Estimated by a model fitted to DFT

Compound	Symmetry	Case	Theory	Result
alpha-Al2O3	-	C_O-Fe_Al pair	surrogate HSE06	pair binding energy (C_O(-1) + Fe_Al(0) → C_O–Fe_Al(-1)) 1.28 eV
argutite (GeO2)	-	Zr_Ge substitutional defect in the first coordination shell of Li substituting for Ge	ML-predicted HSE06	association energy for Li_Ge(0) + Zr_Ge(0) → Li_Ge–Zr_Ge(0) 0.48 eV
4H-SiC	-	nearest-neighbor pair of sodium at a silicon site and nitrogen substituting for carbon	ML-estimated HSE06	complex binding energy, N_C(+1) + Na_Si(0) → N_C–Na_Si(+1) 1.35 eV
monoclinic HfO2	P21/c	interstitial F next to interstitial vanadium (V, which isn't a vacancy)	estimated HSE06	E_b ((F_i–vanadium_i) (q = +2) formed from F_i (q = -1) + vanadium_i (q = +3), > 0 is attractive) 1.1 eV
zinc-blende GaAs	-	As interstitial directly beside Ta substituting for Ga	ML-estimated HSE06	pair binding energy (Ta_Ga(+1) + As_i(-1) → Ta_Ga–As_i(0)) 1.21 eV
wurtzite AlN	-	complex of substitutional arsenic on the nitrogen sublattice and a magnesium atom occupying an aluminum site	ML-estimated HSE06	binding energy (positive if they attract) (As_N(0) + Mg_Al(-1) → As_N–Mg_Al(-1)) -0.12 eV
silicon	-	Au on Si's site next to O on Si's site	ML-estimated HSE06	binding energy, neutral complex from neutral partners 2.1 eV
HfZrO4	Pc	vacancy left by a missing Hf atom directly beside W on the Zr sublattice, an ordered alloy	estimated HSE06	binding energy associated with W_Zr(-1) + v_Hf(-4) → W_Zr–v_Hf(-5) -0.32 eV
β-Ga2O3	C2/m	Mg-on-Ga substitution adjacent to an interstitial Cu atom	ML-estimated HSE06	binding energy of the +1 complex 1.12 eV
InGaZnO4	P2/m	Al on Ga's site next to Zr on Ga's site, an ordered alloy	ML-HSE06	binding energy (positive if they attract) (Al_Ga(0) + Zr_Ga(+1) → Al_Ga–Zr_Ga(+1)) 0.08 eV
α-quartz SiO2	-	1NN complex of one C atom in place of a host Si atom with an extra Be atom between lattice sites	ML-predicted HSE06	binding energy associated with C_Si(-2) + Be_i(0) → C_Si–Be_i(-2) 2.77 eV
zinc-blende InP	F-43m	N on P's site next to Te on P's site	ML-HSE06	binding energy in the neutral charge state 0.11 eV
wurtzite GaN	P63mc	Cu_i-N_i pair	ML-predicted HSE06	neutral complex dissociation energy 2.24 eV